# Approximate values from a learned model (not first-principles results)

1. Dy12MoOsO24 [P-43m]: ML-r2SCAN+rVV10 electron effective mass m* 9.1 m_e
2. Li$_3$BP$_2$O$_8$ [C2/c]: ML-r2SCAN meta-GGA electron effective mass m* 0.61 m_e